Within ML-DFT (r2SCAN), the aluminum–silver anti-site defect pair in Ag4Al (P213) (charge: 0) is found to have an energy cost of swapping two nearby atoms of 0.4 eV.
The gold–sodium anti-site defect pair in Au2BrClNa4 (P-1) (charge: 0) was studied in ML-r2SCAN+rVV10, where its energy cost of swapping two nearby atoms equals 1.3 eV.
The tin–vanadium anti-site defect pair in Sn3V (I4/mmm) (charge: 0) was studied in ML-DFT (r2SCAN), where its energy cost of swapping two nearby atoms equals 1.9 eV.
Cu and Fe on each other's sites in CuFeO2 (R-3m) (charge: 0) was studied in ML-DFT (r2SCAN), where its energy cost of swapping two nearby atoms equals 1.8 eV.
The bismuth–sulfur anti-site defect pair in Bi3La4Rh2S5 (P-3m1) (charge: 0) was studied in ML-r2SCAN+rVV10, where its energy cost of swapping two nearby atoms equals 1.3 eV.
The silver–palladium anti-site defect pair in AgPd3 (I4/mmm) (charge: 0) was studied in ML-DFT (r2SCAN), where its energy cost of swapping two nearby atoms equals 0.0 eV.
As and Ru on each other's sites in LaRu2As2 (I4/mmm) (charge: 0) was studied in ML-DFT (r2SCAN), where its energy cost of swapping two nearby atoms equals 3.5 eV.
Within ML-DFT (r2SCAN), the hafnium–iron anti-site defect pair in Fe5Hf3P4 (Pm) (charge: 0) is found to have an energy cost of swapping two nearby atoms of 1.8 eV.
Within ML-DFT (r2SCAN), the aluminum–zirconium anti-site defect pair in Al3IrZr2 (P63/mmc) (charge: 0) is found to have an energy cost of swapping two nearby atoms of 1.9 eV.
The palladium–zirconium anti-site defect pair in Pd4TiZr5 (P4/mmm) (charge: 0) was studied in ML-DFT (r2SCAN), where its energy cost of swapping two nearby atoms equals 0.9 eV.
Within ML-DFT (r2SCAN), the cobalt–rhodium anti-site defect pair in Co3Rh (P-6m2) (charge: 0) is found to have an energy cost of swapping two nearby atoms of -0.1 eV.
The boron–antimony anti-site defect pair in BSb3Te6 (R3m) (charge: 0) was studied in ML-r2SCAN+rVV10, where its energy cost of swapping two nearby atoms equals 2.0 eV.
Within ML-r2SCAN+rVV10, Ca and Zn on each other's sites in Ca3ZnHg2Se6 (Fmm2) (charge: 0) is found to have an energy cost of swapping two nearby atoms of 0.7 eV.
The aluminum–cobalt anti-site defect pair in Al2CoNb (P4/mmm) (charge: 0) was studied in ML-DFT (r2SCAN), where its energy cost of swapping two nearby atoms equals 1.4 eV.
The aluminum–hafnium anti-site defect pair in AlC2Hf3 (P63/mmc) (charge: 0) was studied in ML-DFT (r2SCAN), where its energy cost of swapping two nearby atoms equals 3.6 eV.
Al and Fe on each other's sites in Fe5Al3 (Cmmm) (charge: 0) was studied in ML-DFT (r2SCAN), where its energy cost of swapping two nearby atoms equals 0.0 eV.